## Au18AgNi3Zn2 (space group P4/mmm)
ML-r²SCAN results
ρλ figure of merit along the worst transport axis: 12.7 ×10⁻¹⁶ Ω m²

## NbPd2 (space group Cmcm)
ML-r²SCAN results
ρλ figure of merit along the worst transport axis: 19.6 ×10⁻¹⁶ Ω m²

## PtCu8Ge2 (space group P6_3mc)
ML-r²SCAN results
ρλ figure of merit along the worst transport axis: 16.7 ×10⁻¹⁶ Ω m²

## AgMo2Se (space group I4/mmm)
ML-r²SCAN+rVV10 results
ρλ figure of merit along the worst transport axis: 54 ×10⁻¹⁶ Ω m²

## In2GaCuIr2Hf3 (space group Amm2)
ML-r²SCAN results
ρλ figure of merit along the worst transport axis: 212 ×10⁻¹⁶ Ω m²

## YSc4Mg2 (space group I-4m2)
ML-r²SCAN results
ρλ figure of merit along the worst transport axis: 53 ×10⁻¹⁶ Ω m²

## Yb3GePd12 (space group P4/mmm)
ML-r²SCAN results
ρλ figure of merit along the worst transport axis: 24.0 ×10⁻¹⁶ Ω m²

## RhTaBr (space group Pnma)
ML-r²SCAN results
ρλ figure of merit along the worst transport axis: 204 ×10⁻¹⁶ Ω m²

## Ni2TiS4 (space group Imma)
ML-r²SCAN results
ρλ figure of merit along the worst transport axis: 72 ×10⁻¹⁶ Ω m²

## InTaMg14Ca14Sr2 (space group R-3)
ML-r²SCAN results
ρλ figure of merit along the worst transport axis: 35.2 ×10⁻¹⁶ Ω m²

## IrCoTiMg (space group C222_1)
ML-r²SCAN results
ρλ figure of merit along the worst transport axis: 33.9 ×10⁻¹⁶ Ω m²

## ordered Ba0.5Ca0.5Pd (space group Amm2)
ML-r²SCAN results
ρλ figure of merit along the worst transport axis: 110 ×10⁻¹⁶ Ω m²

## Co2AlGe (space group P4/mmm)
ML-r²SCAN results
ρλ figure of merit along the worst transport axis: 13.2 ×10⁻¹⁶ Ω m²

## PtAg4Pd7 (space group P-1)
ML-r²SCAN results
ρλ figure of merit along the worst transport axis: 16.2 ×10⁻¹⁶ Ω m²

## Y6Mg7 (space group R-3m)
ML-r²SCAN results
ρλ figure of merit along the worst transport axis: 24.4 ×10⁻¹⁶ Ω m²

## Ru4Ca3Si4 (space group Immm)
ML-r²SCAN results
ρλ figure of merit along the worst transport axis: 51 ×10⁻¹⁶ Ω m²

## Ga3Rh2Sc2Ge (space group Cm)
ML-r²SCAN results
ρλ figure of merit along the worst transport axis: 17.8 ×10⁻¹⁶ Ω m²

## AgPt9Sr2 (space group P4/mmm)
ML-r²SCAN results
ρλ figure of merit along the worst transport axis: 19.2 ×10⁻¹⁶ Ω m²

## Ga7Sr2 (space group Cmmm)
ML-r²SCAN results
ρλ figure of merit along the worst transport axis: 31.0 ×10⁻¹⁶ Ω m²

## Np6Sc3O11 (space group P-3m1)
ML-r²SCAN+U results
ρλ figure of merit along the worst transport axis: 176 ×10⁻¹⁶ Ω m²

## AlPtZr4 (space group I422)
ML-r²SCAN results
ρλ figure of merit along the worst transport axis: 25.3 ×10⁻¹⁶ Ω m²

## Cu4InBa (space group P6/mmm)
ML-r²SCAN results
ρλ figure of merit along the worst transport axis: 34.6 ×10⁻¹⁶ Ω m²

## PdIr2SrGe (space group P4/nmm)
ML-r²SCAN results
ρλ figure of merit along the worst transport axis: 38.5 ×10⁻¹⁶ Ω m²

## RhVNb14 (space group Cmmm)
ML-r²SCAN results
ρλ figure of merit along the worst transport axis: 11.4 ×10⁻¹⁶ Ω m²